ML-r2SCAN+rVV10 gives CaSO4(001) on a perovskite CaSnO3(100) substrate a shortest interatomic distance across the interface of 2.20 angstrom.
ML-r2SCAN+rVV10 predicts that SiC2N4(110) on a Gd2O3(110) substrate has a shortest interatomic distance across the interface of 1.71 angstrom.
ML-r2SCAN+rVV10 gives Lu2SiO5(20-1) on a PtGeSe(010) substrate a shortest interatomic distance across the interface of 2.28 angstrom.
ML-r2SCAN+rVV10 gives Fm-3m ThP(100) on Fm-3m CeO2(110) a shortest interatomic distance across the interface of 2.21 angstrom.
ML-r2SCAN+rVV10 predicts that Ag2SO4(001) on a Zn2SnO4(101) [spinel (111)] substrate has a shortest interatomic distance across the interface of 1.99 angstrom.
ML-r2SCAN+rVV10 gives Pmmn TaNi3(010) on Cmc21 BaZnF4(010) a shortest interatomic distance across the interface of 2.04 angstrom.
ML-r2SCAN+rVV10 gives Cmcm BaPdS2(110) on P-3m1 SnSe2(0001) a shortest interatomic distance across the interface of 3.31 angstrom.
ML-r2SCAN+rVV10 gives CdCN2(01-12) on a TiO2(100) (P4_2/mnm) substrate a shortest interatomic distance across the interface of 2.08 angstrom.
ML-r2SCAN+rVV10 predicts that Mg3Sb2(0001) on an Au(100) substrate has a shortest interatomic distance across the interface of 2.63 angstrom.
ML-r2SCAN+rVV10 gives Cmcm ZrGe2(010) on Fm-3m CaF2(111) a shortest interatomic distance across the interface of 2.23 angstrom.
ML-r2SCAN+rVV10 predicts that Ti2C(111) on a ZrGeO4(001) substrate has a shortest interatomic distance across the interface of 1.96 angstrom.
ML-r2SCAN+rVV10 gives Pmmn Cu3Al(001) on P63/mmc Li3P(0001) a shortest interatomic distance across the interface of 2.29 angstrom.
ML-r2SCAN+rVV10 predicts that Ni(111) on a MoSi2(001) substrate has a shortest interatomic distance across the interface of 2.16 angstrom.
ML-r2SCAN+rVV10 predicts that Nb2Se(100) on a CsPbCl3(100) substrate has a shortest interatomic distance across the interface of 2.57 angstrom.
ML-r2SCAN+rVV10 predicts that Cmcm ScGe(010) on Fddd TiGe2(111) has a shortest interatomic distance across the interface of 2.57 angstrom.
ML-r2SCAN+rVV10 predicts that NiCl2(0001) on a Cs2ZrCl6(111) substrate has a shortest interatomic distance across the interface of 3.69 angstrom.
ML-r2SCAN+rVV10 predicts that Fm-3m MnSe(100) on Fd-3m Si(100) has a shortest interatomic distance across the interface of 2.44 angstrom.
ML-r2SCAN+rVV10 predicts that hexagonal Co(0001) on a Sr2GeSe4(010) substrate has a shortest interatomic distance across the interface of 2.42 angstrom.
ML-r2SCAN+rVV10 predicts that Pnma Ir2Si(100) on F-43m ZnTe(100), fit 2 has a shortest interatomic distance across the interface of 2.49 angstrom.
ML-r2SCAN+rVV10 predicts that Xe(111) on a PrNbO4(22-1) substrate has a shortest interatomic distance across the interface of 3.35 angstrom.
ML-r2SCAN+rVV10 predicts that YAg(111) on a W5Si3(110) substrate has a shortest interatomic distance across the interface of 2.66 angstrom.
ML-r2SCAN+rVV10 gives I-42m Cu2CdSnS4(001) on Fm-3m PbS(100) a shortest interatomic distance across the interface of 2.31 angstrom.
ML-r2SCAN+rVV10 gives TaB2(10-12) on a Ta4AlC3(0001) substrate a shortest interatomic distance across the interface of 2.30 angstrom.
ML-r2SCAN+rVV10 gives B6As(10-11) on a rhombohedral InSe(0001) substrate a shortest interatomic distance across the interface of 2.10 angstrom.